ScHf3Ba4Ge4 [P-6m2] by ML-DFT (r2SCAN) -> electrical resistivity at 300 K 112 micro-ohm cm
fcc In, single ruthenium impurity atom by ML-DFT (r2SCAN) -> solution enthalpy referenced to the pure solute element 1.16 eV
Cd2Sr2TeSe3 [C2, #5] by ML-HSEsol -> static relative permittivity 10.2
intermetallic WRhGa [P21/m, #11] by ML-DFT (r2SCAN) -> estimated band-gap energy 0.00 eV
intermetallic Mg4VPt5 [P4/mmm, #123], (001)-oriented surface by ML-DFT (r2SCAN) -> WF 3.75 eV
titanium cobalt sulfide TiCo5S [P4/mmm, #123] by ML-DFT (r2SCAN) -> bare plasma frequency ωpl 2.74 eV
silicon calcium yttrium oxynitride glass (Si0.54Ca0.29Y0.17O0.697N0.618) by ML-DFT (r2SCAN) (remark: a learned potential made the glass) -> static dielectric constant 11.9
P63/mmc Ti2GaN(0001) on P42/nmc HfO2(100) by ML-r2SCAN+rVV10 with HSE06 band edges (remark: this method failed a lab check) -> n-type Schottky barrier 1.20 eV
intermetallic Zr4FeMo2Ru [Pnma, #62] by ML-DFT (r2SCAN) -> estimated band-gap energy 0.00 eV
AlMnSiO5 [Pnnm, #58], neutral missing oxygen atom, O-rich conditions by ML-DFT (r2SCAN) -> ΔEf 3.99 eV
Cu2MgP2O8 [C2, #5], (11-1)-oriented surface by ML-DFT (r2SCAN) -> ionization energy 6.97 eV
In0.3125Ga0.6875As0.5625Sb0.4375/In0.5Ga0.5As on InP(001) by ML-HSE06 + spin-orbit coupling (remark: this method failed a lab check) -> ΔEv (In0.3125Ga0.6875As0.5625Sb0.4375 relative to In0.5Ga0.5As) 0.45 eV
CdF2 (110) on top of Lu2WO6 (101) by ML-r2SCAN+rVV10 with HSE06 band edges -> ΔEv (CdF2 relative to Lu2WO6) -1.98 eV
In0.6875Ga0.3125As0.6875Sb0.3125/In0.1875Al0.8125N (substrate: GaSb(110)) by ML-HSE06 + spin-orbit coupling (remark: this method failed a lab check) -> ΔEc (In0.1875Al0.8125N relative to In0.6875Ga0.3125As0.6875Sb0.3125) 0.49 eV
magnesium boride MgB7 [Amm2, #38], missing boron atom by ML-hybrid DFT (HSE06) (remark: further charges may be stable) -> trap level Et − Ev (+/0) 0.83 eV
S0.63Se0.29Ge0.08 glass by ML-DFT (r2SCAN) (remark: a learned potential made the glass) -> static dielectric constant 5.62